Estimated by a model fitted to DFT

| Compound | Space group | Case | Functional | Remark | Result |
|---|---|---|---|---|---|
| fcc Rh | - | vacancy-assisted diffusion of substitutional Zr on Rh sites | surrogate r²SCAN | - | migration barrier 1.91 eV |
| anatase TiO2 | - | F_{i} diffusion, 1- charge state | ML-estimated r²SCAN | - | migration barrier 0.55 eV |
| wurtzite GaN | P63mc | interstitial Li next to interstitial Li | ML-estimated HSE | - | complex binding energy (isolated defects minus complex) for neutral defects -0.29 eV |
| β-Si3N4 | P63/m | Fe_{i}–Fe_{i} center | surrogate HSE | - | complex binding energy (isolated defects minus complex) for Fermi energy at the conduction band edge 0.38 eV |
| monoclinic HfO2 | P21/c | O_{i}–Al_{Hf} center | ML-estimated HSE | shallow levels aren't counted | charge-state transition level (+2/+1) referenced to the VBM 0.38 eV |
| Ga2O3 | C2/m | P migration by the vacancy mechanism, β-phase, on O's site, paired with a vacancy of O, charge +1 | surrogate r²SCAN | - | migration barrier 2.47 eV |
| zircon-type HfSiO4 | - | interstitial vanadium diffusion, 5+ charge state | ML-predicted HSE | - | migration barrier 1.11 eV |
| bixbyite In2O3 | Ia-3 | Zr_{In}–Re_{In} center | ML-estimated HSE | - | complex binding energy (isolated defects minus complex) for Re_{In}^+1 + Zr_{In}^+1 → (Re_{In}-Zr_{In})^+2 -0.27 eV |
| wurtzite AlN | P63mc | As on N's site next to P on N's site | ML-HSE | - | complex binding energy (isolated defects minus complex) for Fermi energy at the valence band edge -0.02 eV |
| zincblende BAs | - | vacancy-assisted diffusion of substitutional Sr on B sites, 2- charge state | ML-estimated r²SCAN | - | migration barrier 3.79 eV |
| θ-Al2O3 | - | Pd_{i} diffusion, 1+ charge state | surrogate r²SCAN | - | migration barrier 0.36 eV |
| monoclinic ZrO2 | - | Fe_{i} diffusion, 2+ charge state | ML-HSE | - | migration barrier 3.14 eV |
| quartz (SiO2) | P3221 | N_{i}–B_{Si} center | estimated HSE | - | complex binding energy (isolated defects minus complex) for Fermi energy at the conduction band edge -1.04 eV |
| hexagonal La2O3 | P-3m1 | Hf_{La}–Cl_{O} center | ML-HSE | - | complex binding energy (isolated defects minus complex) for Cl_{O}^+1 + Hf_{La}^+1 → (Cl_{O}-Hf_{La})^+2 0.43 eV |
| ordered Hf0.5Zr0.5O2 | Pc | Co_{i}–I_{O} center, ordered arrangement of the alloy atoms | ML-predicted HSE | - | complex binding energy (isolated defects minus complex) for neutral defects 0.76 eV |
| 3C-SiC | - | vacancy-assisted diffusion of substitutional Ta on C sites, 2+ charge state | ML-estimated HSE | - | migration barrier 6.36 eV |
| InGaZnO4 | P2/m | Se_{O}–P_{Zn} center, ordered arrangement of the alloy atoms | ML-predicted HSE | shallow levels aren't counted | charge-state transition level (+3/+1) referenced to the VBM 2.24 eV |
| WC-type TaN | - | vacancy-assisted diffusion of substitutional Sb on Ta sites | ML-estimated r²SCAN | - | migration barrier 3.47 eV |
| ZnTe | F-43m | Hf_{Zn}–F_{Te} center | surrogate HSE | shallow levels aren't counted | charge-state transition level (+3/+1) referenced to the VBM 0.72 eV |
| diamond cubic Si | Fd-3m | Pd_{Si}–Ga_{Si} center | ML-estimated HSE | shallow levels aren't counted | charge-state transition level (+1/0) referenced to the VBM 0.45 eV |
| rutile GeO2 | P42/mnm | Li_{i}–K_{i} center | estimated HSE | shallow levels aren't counted | charge-state transition level (+2/0) referenced to the VBM 3.73 eV |
| 2H-MoS2 | P63/mmc | Cl on S's site next to F on S's site | estimated HSE | shallow levels aren't counted | charge-state transition level (+2/+1) under the CBM 1.22 eV |
| rutile SnO2 | - | Va_{Sn}–Sr_{Sn} center | surrogate HSE | shallow levels aren't counted | charge-state transition level (-1/-2) referenced to the VBM 1.77 eV |
| antiferrodistortive SrTiO3 | - | Va_{Ti}–Ga_{Ti} center | ML-predicted HSE | - | complex binding energy (isolated defects minus complex) for Ga_{Ti}^0 + Va_{Ti}^0 → (Ga_{Ti}-Va_{Ti})^0 0.43 eV |
| ZrSiO4 | I41/amd | Mg_{Zr}–Li_{Zr} center | surrogate HSE | shallow levels aren't counted | charge-state transition level (-1/-2) referenced to the VBM 1.4 eV |
| Cu2O | Pn-3m | Ti_{Cu}–N_{O} center | ML-estimated HSE | - | complex binding energy (isolated defects minus complex) for neutral defects 2.2 eV |
| tungstenite (WS2) | P63/mmc | Mn_{W}–Mn_{W} center | ML-estimated HSE | - | complex binding energy (isolated defects minus complex) for Fermi energy at the valence band edge -0.23 eV |
| C | Fd-3m | Na_{C}–Be_{C} center | estimated HSE | - | complex binding energy (isolated defects minus complex) for Be_{C}^0 + Na_{C}^+1 → (Be_{C}-Na_{C})^+1 6.41 eV |
| CuAu-I ordered InGaAs2 | P-4m2 | Nb on In's site next to interstitial Ni, an ordered alloy | ML-HSE | - | complex binding energy (isolated defects minus complex) for Nb_{In}^0 + Ni_{i}^0 → (Nb_{In}-Ni_{i})^0 0.27 eV |
| zincblende ZnS | F-43m | O_{i}–Si_{Zn} center | surrogate HSE | - | complex binding energy (isolated defects minus complex) for Si_{Zn}^+2 + O_{i}^0 → (Si_{Zn}-O_{i})^+2 0.5 eV |
| zincblende ZnSe | - | Ni_{i}–Va_{Se} center | surrogate HSE | shallow levels aren't counted | charge-state transition level (0/-2) referenced to the VBM 2.29 eV |
| wurtzite ZnO | P63mc | Li_{i}–O_{Zn} center | surrogate HSE | - | complex binding energy (isolated defects minus complex) for Fermi energy at the conduction band edge 2.44 eV |